Estimated by a model fitted to DFT

Si2N2O (Cmc21), Sn on Si's site next to interstitial Na by ML-predicted HSE06 -> Fermi-level-dependent binding energy at the valence band's top 0.29 eV
monoclinic ZrO2, Nb at a site normally held by Zr and Zn substituting for Zr on neighbouring sites by ML-estimated HSE06 (remark: shallow levels aren't counted) -> energy of the -1/-2 transition above the valence band top 4.25 eV
baddeleyite-type HfO2, complex of copper substituting for hafnium and a Sr_Hf substitution by ML-HSE06 -> binding energy (positive if they attract) (Cu_Hf(-1) + Sr_Hf(0) → Cu_Hf–Sr_Hf(-1)) 1.65 eV
w-AlN, N vacancy beside Fe substituting for Al by ML-estimated HSE06 -> association energy for Fe_Al(0) + v_N(+3) → Fe_Al–v_N(+3) 0.33 eV
zinc-blende GaAs (F-43m), Te substituting for As adjacent to Re substituting for Ga by ML-predicted HSE06 (remark: shallow levels aren't counted) -> transition level above valence band (+2/+1) 0.18 eV
MgO (Fm-3m), complex of B in place of one Mg atom and an Y_Mg substitution by ML-estimated HSE06 -> energy gain upon B_Mg(-1) + Y_Mg(+1) → B_Mg–Y_Mg(0) 1.23 eV
3C-SiC, nearest-neighbor pair of a hydrogen atom at an interstitial site and cobalt substituting for silicon by ML-estimated HSE06 -> binding energy of the complex formed via Co_Si(0) + H_i(+1) → Co_Si–H_i(+1) 0.81 eV
β-Ga2O3, K_Ga-Zr_Ga pair by ML-HSE06 (remark: shallow levels aren't counted) -> position of the 0/-1 level above the VBM 1.21 eV
diamond cubic Si, one Pt atom in place of a host Si atom next to the Ni_i defect by estimated HSE06 -> fixed-charge binding energy (q = -1) 0.55 eV
hafnon, HfSiO4, N occupying one O site with the W-on-Hf substitution as its nearest neighbour by ML-predicted HSE06 (remark: shallow levels aren't counted) -> CBM-referenced depth of ε(+1/0) 3.52 eV
beta-Si3N4, Te at a site normally held by N paired with one Y atom in place of a host Si atom at nearest-neighbour distance by ML-estimated HSE06 -> pair binding energy (Te_N(+1) + Y_Si(-1) → Te_N–Y_Si(0)) 1.07 eV
TiO2 (P42/mnm), Cu on the Ti site paired with a Ti vacancy in the -6 charge state, rutile by surrogate r2SCAN -> migration barrier 1.49 eV
cubic BN, nearest-neighbor pair of W in place of one B atom and a Be atom occupying a B site by ML-predicted HSE06 -> complex binding energy for total charge +2 2.01 eV
diamond, Zn interstitial [0] by ML-estimated HSE06 -> rate-limiting migration barrier 1.71 eV
HfZrO4 (Pc), substitutional arsenic on the hafnium sublattice next to beryllium on the zirconium site, an ordered alloy by ML-HSE06 -> Fermi-level-dependent binding energy at mid-gap 0.83 eV
cubic BAs, interstitial Ni beside a V_B vacancy by ML-HSE06 (remark: shallow levels aren't counted) -> energy of the -2/-3 transition below the conduction band bottom 0.04 eV